orthorhombic P4Sr3 [Fdd2], point defect C_P, growth conditions giving the lowest defect formation energy | ML-r²SCAN+rVV10 with HSE06 band edges (remark: further charges may be stable) | E_form at the VBM (q = -1): 3.93 eV
cubic Al4As3P [P-43m], point defect As_Al, growth conditions giving the lowest defect formation energy | ML-r²SCAN+rVV10 with HSE06 band edges (remark: further charges may be stable) | E_form at the VBM (q = -1): 4.02 eV
monoclinic BaBi2O4 [C2/m], Al atom occupying a Bi lattice site, in the growth environment that most promotes this defect | ML-r²SCAN+rVV10 with HSE06 band edges (remark: further charges may be stable) | E_form at the VBM (q = -1): 5.38 eV
HfZrO4 [Cmmm], F on O's site, in the growth that favours it most | ML-r²SCAN with HSE06 band edges (remark: further charges may be stable) | E_form at the VBM (q = -1): 6.04 eV
TiSn3O8 [Immm], C on O's site, in the growth that favours it most | ML-r²SCAN with HSE06 band edges (remark: further charges may be stable) | E_form at the VBM (q = -1): 7.94 eV
monoclinic BaMg3N4Ti [Cm], point defect Cr_Ti, growth conditions giving the lowest defect formation energy | ML-r²SCAN with HSE06 band edges (remark: further charges may be stable) | E_form at the VBM (q = -1): 3.19 eV
monoclinic BiCuO2 [P21/m], point defect Cl_O, growth conditions giving the lowest defect formation energy | ML-r²SCAN+rVV10 with HSE06 band edges (remark: further charges may be stable) | E_form at the VBM (q = -1): 4.05 eV
Ag2Ga2TeSe3 [C2], Sn on Ga's site, in the growth that favours it most | ML-r²SCAN+rVV10 with HSE06 band edges (remark: further charges may be stable) | E_form at the VBM (q = -1): 2.32 eV
cubic Fe2Ge3Mg3O12 [Ia-3d], point defect Cl_O, growth conditions giving the lowest defect formation energy | ML-r²SCAN with HSE06 band edges (remark: further charges may be stable) | E_form at the VBM (q = -1): 6.62 eV
monoclinic GaIn7O12 [C2/c], point defect Cl_O, growth conditions giving the lowest defect formation energy | ML-r²SCAN with HSE06 band edges (remark: further charges may be stable) | E_form at the VBM (q = -1): 5.82 eV
monoclinic O12Pr2S3 [P21/c], point defect N_O, growth conditions giving the lowest defect formation energy | ML-r²SCAN with HSE06 band edges (remark: further charges may be stable) | E_form at the VBM (q = -1): 6.11 eV
orthorhombic Al2Ga6In5N13 [Pna21], point defect C_N, growth conditions giving the lowest defect formation energy | ML-r²SCAN with HSE06 band edges (remark: further charges may be stable) | E_form at the VBM (q = -1): 4.09 eV
hexagonal Ga3InSe4 [P63mc], point defect Li_In, growth conditions giving the lowest defect formation energy | ML-r²SCAN+rVV10 with HSE06 band edges (remark: further charges may be stable) | E_form at the VBM (q = -1): 1.42 eV
rhombohedral AsGaSZn [R3m], point defect H_i, growth conditions giving the lowest defect formation energy | ML-r²SCAN with HSE06 band edges (remark: further charges may be stable) | E_form at the VBM (q = -1): 3.23 eV
Ta2Ni3S8 [Pbam], N on S's site, in the growth that favours it most | ML-r²SCAN with HSE06 band edges (remark: further charges may be stable) | E_form at the VBM (q = -1): 3.09 eV
orthorhombic MgO6TeZr [P21212], point defect H_i, growth conditions giving the lowest defect formation energy | ML-r²SCAN+rVV10 with HSE06 band edges (remark: further charges may be stable) | E_form at the VBM (q = -1): 5.14 eV